Output of a DFT surrogate (not simulated directly):

Compound  Space group  Case  Method  Remark  Result
Tl<sub>2</sub>Cu<sub>3</sub>S<sub>2</sub>  I2<sub>1</sub>3, #199  -  ML-r2SCAN+rVV10  -  E<sub>form</sub> -0.20 eV atom⁻¹
melt-quenched amorphous Co<sub>76</sub>Zr<sub>16</sub>Fe<sub>8</sub> (at.%)  -  -  ML-r2SCAN  a learned potential made the glass  dens. 8.32 g/cc
TiRuSb  Ima2  (110) surface  ML-r2SCAN  -  surface energy γ 1.32 J m⁻²
Ti<sub>3</sub>InN (110) (Pm-3m) on top of NiSi<sub>2</sub> (111) (Fm-3m)  -  -  ML-r2SCAN+rVV10  this method failed a lab check  interface separation energy 3.83 J m⁻²
SnCu<sub>2</sub>Mn<sub>3</sub>MgSe<sub>7</sub>  Pc, #7  -  ML-r2SCAN+rVV10, quasi-harmonic to first order  -  α<sub>V</sub>/3 at 300 K (r2SCAN) 6.3 ppm/°C
AgCd2InS4  Pmn21  -  ML-r2SCAN  -  high-frequency relative permittivity 5.82
PtHf<sub>2</sub>O  Cmcm, #63  -  ML-r2SCAN, from the Fermi surface  -  average Drude plasma frequency 3.72 eV
Sc<sub>2</sub>S<sub>3</sub>/InGaP<sub>2</sub> insulator-semiconductor interface  -  -  ML-r2SCAN with hybrid band edges  a learned potential made the glass; this method failed a lab check  electron tunneling barrier 0.95 eV
Be2In3Ga2AuS10  C2  -  ML-r2SCAN  -  E<sub>form</sub> -0.79 eV atom⁻¹
β-Ga<sub>0.5</sub>Al<sub>1.5</sub>O<sub>3</sub>/β-Al<sub>0.25</sub>In<sub>0.5</sub>Ga<sub>1.25</sub>O<sub>3</sub> heterojunction on β-AlGaO<sub>3</sub>(010)  -  -  an ML model of a dielectric-dependent hybrid+SOC  this method failed a lab check  VBO (β-Al<sub>1.5</sub>Ga<sub>0.5</sub>O<sub>3</sub> − β-Al<sub>0.25</sub>In<sub>0.5</sub>Ga<sub>1.25</sub>O<sub>3</sub>) -0.37 eV
glassy SnO<sub>2</sub>–ZnO–In<sub>2</sub>O<sub>3</sub>–MgO (39.6 mol% SnO<sub>2</sub>, 35.2 mol% ZnO, 9.9 mol% In<sub>2</sub>O<sub>3</sub>, 15.4 mol% MgO)  -  -  ML-r2SCAN+rVV10  a learned potential made the glass  dens. 6.06 g/cc
AlCeCaO<sub>4</sub>  Cc, #9  -  ML-r2SCAN+U and HSE06  -  high-frequency relative permittivity 3.74
BaKAgSiSe<sub>4</sub>  I-4, #82  Ba<sub>Ag</sub> center  ML-r2SCAN with HSE06 band edges  further charges may be stable  (+/0) charge transition level above the VBM 2.08 eV
ZnPt<sub>5</sub>Se  P4/mmm, #123  (102) face  ML-RPBE  -  RPBE adsorption energy of C 1.94 eV
In12Ru4Pt5Rh5  I4/mmm  -  ML-r2SCAN  -  modulus of rigidity (G) 67 GPa
AlZnAsSe  Pmn2<sub>1</sub>, #31  (100) face  ML-r2SCAN+rVV10  -  surface energy γ 0.72 J m⁻²
AgAlGe2O6  C2/c  Ti on Al's site  ML-r2SCAN with HSE06 band edges  further charges may be stable  acceptor ionization energy (0/−) 3.45 eV
Xe (110) (Fm-3m) on top of Cu<sub>3</sub>Au (100) (Pm-3m)  -  -  ML-r2SCAN+rVV10  this method failed a lab check  interface separation energy 0.29 J m⁻²
Al<sub>6</sub>RuNi<sub>5</sub>  Cmmm, #65  -  ML-r2SCAN  -  electron-phonon resistivity at 300 K 10.1 μΩ-cm
Rb<sub>2</sub>Cs<sub>2</sub>O<sub>5</sub>N<sub>2</sub>  Immm, #71  -  ML-r2SCAN  -  predicted energy gap 0.10 eV
In0.3125Ga0.6875As/In0.8125Ga0.1875As on AlAs0.25P0.75(001)  -  -  ML-HSE06+SOC  this method failed a lab check  VBO (In<sub>0.3125</sub>Ga<sub>0.6875</sub>As − In<sub>0.8125</sub>Ga<sub>0.1875</sub>As) -0.15 eV
Bi<sub>2</sub>Te<sub>3</sub> monolayer/Rh (100) interface  -  -  ML-r2SCAN+rVV10  -  unrelaxed separation energy per unit area 3.07 J m⁻²
Ca<sub>0.5</sub>Pb<sub>0.5</sub>Zr<sub>0.5</sub>Hf<sub>0.5</sub>O<sub>3</sub>/Sr<sub>0.5</sub>Ca<sub>0.5</sub>Zr<sub>0.25</sub>Sn<sub>0.75</sub>O<sub>3</sub> heterojunction on KTaO<sub>3</sub>(001)  -  -  an ML model of a dielectric-dependent hybrid+SOC  this method failed a lab check  CBO (Sr<sub>0.5</sub>Ca<sub>0.5</sub>Zr<sub>0.25</sub>Sn<sub>0.75</sub>O<sub>3</sub> − Ca<sub>0.5</sub>Pb<sub>0.5</sub>Zr<sub>0.5</sub>Hf<sub>0.5</sub>O<sub>3</sub>) -0.59 eV
Co3Ir5  C2/c  Ir and Co on each other's sites, charge: 0  ML-r2SCAN  -  total energy change on exchanging the positions of two nearby atoms 0.03 eV
HgH<sub>4</sub>TeO<sub>6</sub>  Pna2<sub>1</sub>, #33  Hg–H exchange defect, charge: 0  ML-r2SCAN  -  total energy change on exchanging the positions of two nearby atoms 1.55 eV
VGe<sub>2</sub>/ZnSe (001) interface  -  -  ML-r2SCAN  -  interface energy E<sub>int</sub> 1.07 J m⁻²
(Lu,Sm)O<sub>x</sub>-inserted amorphous SiO<sub>2</sub>/HfO<sub>2</sub> (inserted cations: 75% Lu, 25% Sm)  -  -  ML-r2SCAN  a learned potential made the glass; this method failed a lab check; the HfO2 is largely crystalline  gate threshold voltage shift -0.300 V
Ir<sub>3</sub>Bi<sub>4</sub>MgCaSr  F-43m, #216  -  ML-r2SCAN  -  predicted energy gap 0.00 eV
body-centered tetragonal indium  -  dilute-limit S incorporation  ML-r2SCAN  -  enthalpy of dissolution of the solute from its elemental form 0.11 eV
WAlHgLiO<sub>6</sub>  Pc, #7  -  ML-HSE06  -  E<sub>form</sub> -1.98 eV atom⁻¹
Al<sub>3</sub>Np<sub>6</sub>Hf<sub>12</sub>As<sub>11</sub>  I422, #97  -  ML-r2SCAN  -  B<sub>0</sub> 114 GPa
Mg<sub>2</sub>Si (110) (Fm-3m) on top of Ba<sub>5</sub>Sb<sub>4</sub> (001) (Cmce)  -  -  ML-r2SCAN+rVV10  this method failed a lab check  interface separation energy 0.80 J m⁻²